# Surrogate-model predictions for real and hypothetical materials (not first-principles results)

Formula & Symmetry & System & Theory & Remark & Result \\
\hline
Y2Ni2Si & Cmmm & neutral Ni vacancy, Ni-rich & ML-r2SCAN & - & formation energy 1.05 eV \\
Li3ThGe2 & P-3m1 & - & ML-r2SCAN & - & phonon-limited resistivity at 300 K 72 μΩ cm \\
Cd2Sn3S4 & R-3m & - & ML-r2SCAN+rVV10, quasi-harmonic to first order & - & mean linear thermal expansion at 300 K by r2SCAN 19.2 10⁻⁶/K \\
Fm-3m KCl(100) on Fm-3m Mg2Sn(110), fit 2 & - & - & ML-r2SCAN+rVV10 with HSE06 band edges & - & valence offset (film less substrate) -5.49 eV \\
BaMg2RhIn & P4/mmm & (2 1 0) surface & an ML model of the study of adsorption in HSE06+D4 (starting from r2SCAN's structures) & - & adsorption energy of H by HSE06+D4 -0.69 eV \\
B16SbAs7P8 & I-42d & - & ML-HSE06 & - & electronic permittivity 8.9 \\
Ga3Al on amorphous HfO2 with 7 O/nm² between them & - & - & ML-r2SCAN & a learned potential made the glass; this method failed a lab check & effective work function 4.04 eV \\
Ca2In4Te7Se3S & Cm & - & ML-r2SCAN+rVV10 & - & shear modulus 12.8 GPa \\
Si channel with an amorphous SmNdO3 dielectric & - & - & ML-r2SCAN with hybrid band edges & a learned potential made the glass; this method failed a lab check; 4f levels left out & electron barrier 1.56 eV \\
Zr4InSr3 & P63/mmc & (0001) surface & ML-RPBE & - & adsorption energy of N by RPBE -1.94 eV \\
Au3Lu electrode on amorphous HfO2 & - & - & ML-r2SCAN & a learned potential made the glass; this method failed a lab check & effective work function 3.87 eV \\
glassy SiSrOx (Si:Sr = 66:34) & - & - & ML-r2SCAN & a learned potential made the glass & formation energy -3.07 eV/atom \\